Estimates, from a fitted model

For each compound: ML-estimated lattice constant a [angstroms]; ML-estimated Debye temperature [K]; ML-estimated thermal conductivity k [W/(cm K)]
As4 Br3 Li13 N10 (Fm-3m), 8.5 440 0.0278
Pd0.96Zr0.04 (Fm-3m), 5.36 280 0.474
F4 La1 Li1 (P-6), 5.87 370 0.0397
As2 Mn5 O16 Pb3 (P-3m1), 7.2 340 0.0178
Al1 Cs1 Te2 (I4/mcm), 10.2 120 0.0097
Ce0.1Pr0.9Ga3 (Pm-3m), 5.02 280 0.189
Au3KSi (Pa-3), 8.2 170 0.161
LaAg0.7Pd0.3 (Pm-3m), 3.97 160 0.157
Gd0.74Y0.26PtMg (P-62m), 7.5 210 0.131
In3 La1 Ni1 S7 (P6_3), 9.1 260 0.0096
C2 Eu2 Pd1 (P-3m1), 4.31 230 0.0397
Co3Sn1.53In0.47S2 (R-3m), 5.43 340 0.0209
SmH3 (samarium trihydride) (R-3), 6.25 390 0.051
Bi1.22Sb0.78Te1.36Se1.64 (R-3m), 4.18 180 0.0086
Hf3 La2 Ru5 (P4/mbm), 6.24 230 0.209
Ba2 H1 P1 (R-3m), 4.78 210 0.0163